Learned estimates of DFT results for possibly hypothetical materials (not first-principles results).

BaSi/diamond(100); ML-r2SCAN; specific interfacial energy 4.0 J m-2
Fe3Pt on Ge(111); ML-r2SCAN; specific interfacial energy 1.4 J m-2
LaSi/diamond(110); ML-r2SCAN; specific interfacial energy 3.6 J m-2
Ti$_5$Te$_4$/CdS(000$\bar{1}$); ML-r2SCAN; specific interfacial energy -0.6 J m-2